Machine-learning estimates, not calculations

crystal & theory & remark & interfacial work of separation [J/m2] \\
\hline
cubic YB12(111)/orthorhombic Ag3Sn(100) stack & surrogate r²SCAN+rVV10 & - & 1.95 \\
cubic ScAl3(111)/TaN(10-10) [P-62m] stack & surrogate r²SCAN+rVV10 & - & 4.01 \\
hexagonal Re(0001)/orthorhombic Li2PdO2(001) stack & surrogate r²SCAN+rVV10 & this method failed a lab check: work of separation & 1.06 \\
Ce(111) on Ni2Si(210) (Co2Si structure) & surrogate r²SCAN+rVV10 & this method has passed no lab check, and failed one on pairs that react & 3.25 \\
cubic BeS(110)/tetragonal CaO2(001) stack & surrogate r²SCAN+rVV10 & - & 0.8 \\
cubic TiN(100)/δ-ZnCl2(100) stack & surrogate r²SCAN+rVV10 & this method failed a lab check: work of separation & 0.84 \\
orthorhombic Ag3Sn(100)/perovskite SrBiO3(011) stack & surrogate r²SCAN+rVV10 & this method failed a lab check: work of separation & 0.94 \\
Pbcn W2C(101) on P63/mmc Sc2O2S(0001) & surrogate r²SCAN+rVV10 & this method failed a lab check: work of separation & 1.89 \\
rhombohedral PdCoO2(01-12)/anti-ThCr2Si2-type Gd2BiO2(103) stack & surrogate r²SCAN+rVV10 & - & 1.9 \\
hexagonal SrPd5(10-10)/rhombohedral LaAlO3(10-14) stack & surrogate r²SCAN+rVV10 & this method failed a lab check: work of separation & 1.39 \\
orthorhombic InGaN2(100) [wurtzite (11-20)]/cubic IrP3(100) stack & surrogate r²SCAN+rVV10 & - & 2.03 \\
P6222 NbGe2(10-10) on P63/mmc TaS2(0001) & surrogate r²SCAN+rVV10 & - & 1.63 \\
P6/mmm ZrB2(0001) on P-3m1 CaCd2Sb2(0001) & surrogate r²SCAN+rVV10 & this method failed a lab check: work of separation & 2.32 \\
CuZn(110) on YAlO3(100) (orthorhombic perovskite structure) & surrogate r²SCAN+rVV10 & this method failed a lab check: a work of adhesion's change between two substrates & 1.11 \\
tetragonal Ni3P(110)/rock-salt InTe(110) stack & surrogate r²SCAN+rVV10 & - & 1.46 \\
fcc Co(110)/cubic SrF2(110) stack & surrogate r²SCAN+rVV10 & this method failed a lab check: work of separation & 0.54 \\
trigonal CaMg2Bi2(10-11)/cubic Si(100) stack & surrogate r²SCAN+rVV10 & - & 0.89 \\
P63/mmc Ti2GaN(0001) on Fm-3m LuS(100) & surrogate r²SCAN+rVV10 & - & 2.3 \\
Pm-3m HoRh(110) on Pm-3n Mo3Ga(110) & surrogate r²SCAN+rVV10 & - & 3.92 \\
I4/mmm Pt2Si(112) on Fm-3m ScAs(100) & surrogate r²SCAN+rVV10 & - & 1.73 \\
Pn-3m SiC2N4(110) on I-42d CuAlS2(110) & surrogate r²SCAN+rVV10 & - & 0.45 \\
trigonal Ta2C(01-11)/hexagonal HfB2(10-11) stack & surrogate r²SCAN+rVV10 & - & 4.05 \\
anti-ThCr2Si2-type Gd2BiO2(103)/tetragonal AgAlS2(101) stack & surrogate r²SCAN+rVV10 & this method failed a lab check: work of separation & 0.98 \\
I4/mmm TaNi2(001) on Fm-3m YP(100) & surrogate r²SCAN+rVV10 & - & 2.47 \\
rhombohedral LaAlO3(10-14)/post-perovskite CaPtO3(110) stack & surrogate r²SCAN+rVV10 & - & 3.77 \\
tetragonal TiAl3(001)/orthorhombic ZrTe5(010) stack & surrogate r²SCAN+rVV10 & - & 1.22 \\
L10 MnPt(101)/hexagonal Nb2AlC(0001) stack & surrogate r²SCAN+rVV10 & - & 4.4 \\
monoclinic PrNbO4(22-1)/orthorhombic La3TaO7(110) stack & surrogate r²SCAN+rVV10 & - & 1.68 \\
α-Ta(110)/half-Heusler LiZnP(110) stack & surrogate r²SCAN+rVV10 & this method failed a lab check: work of separation & 2.64 \\
orthorhombic Ba2PdF6(100)/orthorhombic Ba3P4(100) stack & surrogate r²SCAN+rVV10 & - & 1.61 \\
Al(001) on NiGe(011) (MnP structure) & surrogate r²SCAN+rVV10 & this method has passed no lab check, and failed one on pairs that react & 2.04 \\
L12 ScRh3(111)/trigonal BaSb2O6(11-20) stack & surrogate r²SCAN+rVV10 & this method failed a lab check: work of separation & 2.59 \\